At the ML-HSE06 hybrid DFT level, Na2PaTaO6 (space group Fm-3m, cubic) shows an estimated energy band gap of 4.91 eV.